Estimates, from a fitted model

For each compound: ML-estimated elastic stiffness c_11 [GPa]; ML-estimated enthalpy of formation ΔH_f [eV/atom]; ML-estimated coefficient of thermal conductivity [W/(m K)]
Zn0.03Cd0.97BeF4: 120, -2.99, 2.70
KBr0.6Cl0.4: 37, -2.13, 3.02
Ca-Zn-Sn-Pd compound Ca3ZnSn9Pd: 90, -0.49, 16.9
lead cadmium niobium oxide Pb3CdNb2O9: 130, -2.03, 1.15
H2Sm2Pt3O10: 260, -1.74, 3.45
Na3HgI5: 18, -1.06, 0.449
ordered Sn0.5Si0.5O2: 250, -2.50, 19.6
calcium lanthanum iron oxide CaLaFeO4: 220, -2.96, 3.80
Cs4Ba6Br15Cl: 37, -2.47, 0.496
zirconium hafnium carbide Zr0.5Hf0.5C0.94: 470, -1.09, 34.8
lanthanum iridium phosphide LaIr4P12: 300, -0.78, 7.9
V-Sn compound V0.96Sn0.04: 230, -0.06, 15.6
thallium iron selenide Tl3FeSe3: 28, -0.38, 0.474
Sr(PS3)2: 45, -0.85, 1.56
Mn2Al3Bi3P2O16: 150, -2.41, 1.59
Al-Ga compound Al0.18Ga0.82: 90, -0.04, 53
TiO0.3N0.7: 549, -2.07, 33.8
Y2C2O7: 210, -2.81, 2.81
cubic Ga-Mn-Cu compound GaMnCu2 (Fm-3m): 120, -0.12, 47.1
TiMn (Pm-3m): 170, -0.26, 24.1
Gd-Pr compound Gd0.9Pr0.1: 63, -0.10, 6.0
DyCoS2.52O0.48: 150, -1.60, 2.16
HfS8Mo2: 61, -0.78, 1.95
Be-Al-In-Cu compound Be0.142Al0.4544In0.4544Cu2.9492: 160, -0.11, 82
Al0.95Ga0.05: 110, -0.05, 139
NaFe1.9Ti0.1PO12S2: 140, -1.87, 3.42
Sn-Pd-Ni-Au compound Sn2.952Pd0.8968Ni0.0572Au2.094: 120, -0.29, 31.9
Ca2.98Co0.02Fe1.96Al0.04Ge3S12: 73, -1.10, 1.53
Eu3F13K5Mg: 80, -3.58, 1.67
zirconium niobium nitride Zr0.9Nb0.1N0.56: 340, -1.50, 16.0
Nb-Au-Pt compound Nb3Au0.2Pt0.8: 370, -0.33, 7.8
Fe-Mn compound Fe0.5Mn0.5: 190, -0.03, 28.2